Estimates for ideal, clean interfaces

We ran estimated r²SCAN+rVV10 on a Cu(110)/PtAl(100) junction and found that its interface separation energy is 3 J/m². When a LaRh₂(111)/ScPd₃(111) junction is calculated with estimated r²SCAN+rVV10, the interface separation energy is 3 J/m². We ran estimated r²SCAN+rVV10 on a SmRh(110)/Ga(111) junction and found that its interface separation energy is 2.5 J/m². We ran estimated r²SCAN+rVV10 on a Rh(111)/RbLuS₂(10-14) junction (remark: this method failed a lab check: work of separation) and found that its interface separation energy is 1.4 J/m². We ran estimated r²SCAN+rVV10 on R-3m LiRhO2(10-14) on Cmc21 Ge2ON2(100) and found that its interface separation energy is 1.7 J/m². We ran estimated r²SCAN+rVV10 on a CuAlSe₂(101)/Ge(110) junction and found that its interface separation energy is 1 J/m². We ran estimated r²SCAN+rVV10 on a Pd(111)/PtSb(10-11) junction and found that its interface separation energy is 2.8 J/m². When R-3m Sb(01-15) on P63/mmc Ru(0001) is calculated with estimated r²SCAN+rVV10, the interface separation energy is 2.4 J/m². When a SrTiO₃(100)/LaCuO₂(01-12) junction is calculated with estimated r²SCAN+rVV10, the interface separation energy is 1.6 J/m². When a NdOBr(001)/BiOCl(001) junction is calculated with estimated r²SCAN+rVV10, the interface separation energy is 0.5 J/m². When a Ru₅Si₃(110)/LiPd(10-10) junction is calculated with estimated r²SCAN+rVV10, the interface separation energy is 3.7 J/m². When a Mg₂Ge(111)/PbI₂(0001) junction is calculated with estimated r²SCAN+rVV10, the interface separation energy is 0.3 J/m². We ran estimated r²SCAN+rVV10 on a Zr₂Ni(101)/Ta₂Si(101) junction and found that its interface separation energy is 4.6 J/m². When P4132 Ta3Al2C(110) on Fm-3m ZrO2(110) is calculated with estimated r²SCAN+rVV10 (remark: this method failed a lab check: work of separation), the interface separation energy is 2.4 J/m². When C2/m TaSb2(001) on F-43m TiCoSb(110) is calculated with estimated r²SCAN+rVV10 (remark: this method failed a lab check: work of separation), the interface separation energy is 2.7 J/m². When a Ba₄Ta₂O₉(0001)/hexagonal GaN(10-10) junction is calculated with estimated r²SCAN+rVV10, the interface separation energy is 0.9 J/m². When a Cu₂ZnSnS₄(100)/GaP(100) junction is calculated with estimated r²SCAN+rVV10, the interface separation energy is 2.3 J/m². When a HfSe₂(0001)/BaMg₂P₂(0001) junction is calculated with estimated r²SCAN+rVV10, the interface separation energy is 0.5 J/m². When a DyH₂(111)/SrAg₅(10-10) junction is calculated with estimated r²SCAN+rVV10, the interface separation energy is 1.5 J/m². When a HoHg(110)/Ru₂Si(010) junction is calculated with estimated r²SCAN+rVV10, the interface separation energy is 3.2 J/m². When Ni(111) bonded to NiSi(111) is calculated with estimated r²SCAN+rVV10 (remark: this method has passed no lab check, and failed one on pairs that react), the work of interfacial separation per unit area is 4.1 J/m². We ran estimated r²SCAN+rVV10 on a NbRh₃(111)/cubic C(111) junction (remark: this method failed a lab check: work of separation) and found that its interface separation energy is 5.2 J/m². We ran estimated r²SCAN+rVV10 on a HfRu(100)/YIr₂(111) junction and found that its interface separation energy is 4.1 J/m². We ran estimated r²SCAN+rVV10 on an InOF(011)/GdVO₄(100) junction and found that its interface separation energy is 1.3 J/m². When a MnPd(110)/MoP₂(111) junction is calculated with estimated r²SCAN+rVV10, the interface separation energy is 2.7 J/m². When an YScO₃(100)/CuAlSe₂(110) junction is calculated with estimated r²SCAN+rVV10, the interface separation energy is 1.4 J/m². We ran estimated r²SCAN+rVV10 on an Y₂Ge₂O₇(001)/RbBr(100) junction and found that its interface separation energy is 0.6 J/m². We ran estimated r²SCAN+rVV10 on R-3m NaInSe2(01-12) on Immm K2PtS2(011) and found that its interface separation energy is 0.3 J/m². We ran estimated r²SCAN+rVV10 on a VIr₃(100)/TaAs(001) junction and found that its interface separation energy is 5.8 J/m². We ran estimated r²SCAN+rVV10 on a LaGa₂(0001)/TiW(111) [bcc (111)] junction and found that its interface separation energy is 3.6 J/m². When Fm-3m ThP(100) on I41md NbAs(101) is calculated with estimated r²SCAN+rVV10, the interface separation energy is 1.8 J/m². When a LuRh₂(110)/YZn(100) junction is calculated with estimated r²SCAN+rVV10, the interface separation energy is 4.1 J/m².